Estimated by a model fitted to DFT

| Formula | Functional | Remark | Ideal work of separation [J/m^2] |
|---|---|---|---|
| P-3m1 MgO2H2(0001) on R-3 MgPSe3(0001) | ML-estimated r2SCAN+rVV10 | - | 0.21 |
| interface between K(110) and zircon-type YPO4(100) | ML-estimated r2SCAN+rVV10 | this method failed a lab check: a work of adhesion's change between two substrates | 0.6 |
| bcc Nb(100) grown on tetragonal Ti5Se4(100) | ML-estimated r2SCAN+rVV10 | - | 2.34 |
| rhombohedral LaCuO3(11-20) grown on cubic Ge(100) | ML-estimated r2SCAN+rVV10 | this method failed a lab check: work of separation | 2.16 |
| γ′-Cu3Al(001) grown on tetragonal ZrAl3(001) | ML-estimated r2SCAN+rVV10 | - | 2.97 |
| hexagonal NiSb(0001) grown on trigonal Ni2In3(0001) | ML-estimated r2SCAN+rVV10 | - | 2.96 |
| rhombohedral PdCoO2(01-12) grown on cubic Ni3Ge(111) | ML-estimated r2SCAN+rVV10 | - | 2.23 |
| C15 MgCu2(110) grown on hexagonal Ru(10-11) | ML-estimated r2SCAN+rVV10 | - | 3.91 |
| Pnma Ru2Si(001) on R3m InSe(0001) | ML-estimated r2SCAN+rVV10 | this method failed a lab check: work of separation | 0.91 |
| interface between Bi(0001) and wurtzite-type BeO(11−20) | ML-estimated r2SCAN+rVV10 | this method failed a lab check: a work of adhesion's change between two substrates | 0.29 |
| orthorhombic Ru5Si3(100) grown on orthorhombic SrCaSi(001) | ML-estimated r2SCAN+rVV10 | this method failed a lab check: work of separation | 2.69 |
| interface between Ce(111) and orthorhombic perovskite-type SrHfO3(001) | ML-estimated r2SCAN+rVV10 | this method failed a lab check: a work of adhesion's change between two substrates | 1.75 |
| hexagonal BeO(11-20) grown on tetragonal MgH2(100) | ML-estimated r2SCAN+rVV10 | - | 0.59 |
| tetragonal FePt(101) grown on rhombohedral Sr3P2O8(0001) | ML-estimated r2SCAN+rVV10 | this method failed a lab check: work of separation | 0.53 |
| P63/mcm Sc5Ge3(0001) on Fm-3m Ag(111) | ML-estimated r2SCAN+rVV10 | - | 2.1 |
| cubic Fe(111) grown on rhombohedral PtTe(0001) | ML-estimated r2SCAN+rVV10 | - | 2.56 |
| hexagonal Pd2Si(11-21) grown on zinc-blende ZnTe(110) | ML-estimated r2SCAN+rVV10 | this method failed a lab check: work of separation | 0.89 |
| B2 PrMg(110) grown on cubic ScPt(110) | ML-estimated r2SCAN+rVV10 | - | 2.12 |
| P4/mmm MnPd(110) on Pbcn W2C(010) | ML-estimated r2SCAN+rVV10 | - | 3.88 |
| Pnma Ni3B(010) on R-3c Ti2O3(0001) | ML-estimated r2SCAN+rVV10 | - | 3.47 |
| Fm-3m LaSb(100) on Fm-3m LiH(100) | ML-estimated r2SCAN+rVV10 | this method failed a lab check: work of separation | 0.4 |
| orthorhombic SrSn(010) grown on rhombohedral ScAlCO(10-11) | ML-estimated r2SCAN+rVV10 | this method failed a lab check: work of separation | 1.21 |
| D03 LaMg3(100) grown on cubic YMg(100) | ML-estimated r2SCAN+rVV10 | - | 2.24 |
| rhombohedral LiPb(11-20) grown on orthorhombic Fe3Al2Si4(010) | ML-estimated r2SCAN+rVV10 | - | 1.65 |